ML-r2SCAN+U gives calcium chromium fluoride (CaCr2F12) [P-1] a phonon contribution to the Helmholtz free energy (T = 200 K) of 43.0 meV/atom.
ML-DFT-r2SCAN predicts that gold indium sulfide (AuInS2) [I4/mcm] has a phonon contribution to the Helmholtz free energy (T = 200 K) of 1.4 meV/atom.
ML-r2SCAN+rVV10 predicts that BaHf2TlSn4SbS12 [P1] has a phonon contribution to the Helmholtz free energy (T = 200 K) of 0.4 meV/atom.
ML-r2SCAN+rVV10 predicts that indium chromium sulfide (InCrS3) [Cmc21] has a phonon contribution to the Helmholtz free energy (T = 200 K) of 23.7 meV/atom.
ML-DFT-r2SCAN gives cadmium zirconium oxide (Cd3Zr2O7) [Cmc21] a phonon contribution to the Helmholtz free energy (T = 200 K) of 37.8 meV/atom.
ML-DFT-r2SCAN gives rhodium palladium hydride (Rh2PdH2) [I4/mmm] a phonon contribution to the Helmholtz free energy (T = 200 K) of 78.4 meV/atom.
ML-DFT-r2SCAN gives WFe7 [P-6m2] a phonon contribution to the Helmholtz free energy (T = 200 K) of 19.3 meV/atom.
ML-DFT-r2SCAN gives holmium indium oxide (HoInO3) [P63cm] a phonon contribution to the Helmholtz free energy (T = 200 K) of 46.0 meV/atom.